Within ML-DFT-r2SCAN, a crystalline Tc₃Mo electrode on a-Al₂O₃ (remark: a learned potential made the glass; this method failed a lab check) is found to have an EWF of 4.44 eV.

A (111)-oriented surface of NaLi₃O₂ (Ia3̄, #206) was studied in ML-DFT-r2SCAN, where its surface energy per unit area equals 0.62 J m⁻².

glassy Ge₁₂P₈Zr₈₀ was studied in ML-r2SCAN+rVV10 (remark: a learned potential made the glass), where its volumetric mass density equals 6.40 g/cc.

Within ML-r2SCAN+rVV10, Pm-3m CsPbCl3(100) on R-3m BaSiF6(11-20) (remark: this method failed a lab check) is found to have a work of separation per unit area of 0.33 J m⁻².